Machine-learning estimates, not calculations

Within surrogate r2SCAN, P_O + V_O complex carrying total charge -1 in monoclinic HfO2 is found to have a rate-limiting migration barrier of 3.14 eV.
Mobile interstitial W in the +4 charge state in wurtzite BeO was studied in surrogate r2SCAN, where its diffusion barrier equals 2.4 eV.
Ta atom at an interstitial site, q = +2 in SnO2 [P42/mnm] (rutile) was studied in ML-r2SCAN, where its migration enthalpy equals 1.2 eV.
Within estimated r2SCAN, diffusing P interstitials [+5] in GaN [P63mc] (wurtzite) is found to have a migration barrier of 2.38 eV.
Interstitial F diffusion in Au [Fm-3m] (fcc) was studied in ML-r2SCAN, where its long-range migration barrier equals 0.3 eV.
Within ML-predicted r2SCAN, La_B with a neighbouring V_B in the -3 charge state in BN [F-43m] (zinc-blende) is found to have a hopping barrier for long-range diffusion of 4.03 eV.
Within ML-r2SCAN, interstitial P carrying total charge +1 in SiC (4H) is found to have a migration barrier of 1.61 eV.
Within ML-predicted r2SCAN, Zr(i) in the +2 charge state in CaF2 [Fm-3m] (fluorite-type) is found to have a migration barrier of 2.43 eV.
Within ML-estimated HSE06, diffusing Ge interstitials carrying total charge +4 in litharge-type SnO is found to have an energy barrier for diffusion (excluding formation) of 1.12 eV.
The Pt interstitial [+2] in zinc-blende ZnTe was studied in estimated HSE06, where its activation energy for migration equals 0.89 eV.
Cl_O–V_O pair carrying total charge +3 in MgO (rock-salt) was studied in estimated HSE06, where its diffusion barrier equals 2.28 eV.
Within ML-estimated HSE06, Ta on interstitial sites in charge state +2 in La2O3 (hexagonal) is found to have a migration barrier of 1.77 eV.
Within estimated r2SCAN, La_Ti bound to a nearest-neighbour Ti vacancy in rock-salt TiC is found to have a rate-limiting migration barrier of 4.4 eV.
Substitutional N on the S sublattice diffusing with a S vacancy carrying total charge +1 in ZnS [F-43m] (zinc-blende) was studied in estimated r2SCAN, where its rate-limiting migration barrier equals 2.02 eV.
Substitutional Mn on the Al sublattice diffusing with a Al vacancy carrying total charge -2 in AlN [P63mc] (wurtzite) was studied in ML-estimated HSE06, where its migration barrier equals 2.61 eV.
Na migration by the vacancy mechanism in Ga2O3 [C2/m] (β-phase, on Ga's site, paired with a vacancy of Ga, charge -5) was studied in ML-estimated r2SCAN, where its rate-limiting migration barrier equals 2 eV.
Within ML-r2SCAN, O atom at an interstitial site in the 0 charge state in zinc-blende GaAs is found to have a migration energy of 1.82 eV.
Within ML-r2SCAN, the 0 state of interstitial W atoms in InGaAs2 (ordered zinc-blende) is found to have an energy barrier for diffusion (excluding formation) of 0.75 eV.
Within estimated r2SCAN, substitutional Ge on the Ni sublattice diffusing with a Ni vacancy in NiSi2 [Fm-3m] (fluorite-type) is found to have an energy barrier for diffusion (excluding formation) of 3.28 eV.
Within estimated r2SCAN, the +3 state of Sb in interstitial configuration in Sc2O3 (bixbyite) is found to have a migration barrier of 1.85 eV.
Interstitial Ni in the +1 charge state in HfSiO4 [I41/amd] (zircon-type) was studied in ML-HSE06, where its migration barrier equals 0.42 eV.
Within ML-r2SCAN, the interstitial Pt atom, q = +1 in Y2O3 [Ia-3] (bixbyite) is found to have a migration barrier of 1.09 eV.
Within ML-r2SCAN, Zr_B bound to a nearest-neighbour B vacancy [-2] in zinc-blende BAs is found to have a migration energy of 3.76 eV.
Interstitial N atoms in Nb (bcc) was studied in ML-predicted r2SCAN, where its hopping barrier for long-range diffusion equals 1.13 eV.